These calculated values have been blurred a little, so none is exact

Within approximate HSE06, the (C_O–Ga_In) defect complex in bixbyite indium oxide is found to have a charge-state transition level (3+/4+) referenced to the VBM of 1.92 eV.
Within approximate HSE06, Nb on Hf's site next to Y on Hf's site in monoclinic HfO2 (space group P21/c) is found to have a charge-state transition level (-/0) referenced to the VBM of 3.57 eV.